Machine-learning estimates, not calculations

We ran estimated r2SCAN+rVV10 on Li<sub>2</sub>Te(110)/YAlO<sub>3</sub>(001) and found that its ideal work of separation is 0.8 J/m2.
We ran estimated r2SCAN+rVV10 on CuCrO<sub>2</sub>(1-102)/Mg<sub>2</sub>GeO<sub>4</sub>(110) and found that its ideal work of separation is 1.05 J/m2.